Estimated by a model fitted to DFT

Within estimated r2SCAN+rVV10, V(110) bonded to NiSi(210) (remark: this method has passed no lab check, and failed one on pairs that react) is found to have a work of separation of 4.43 J/m^2.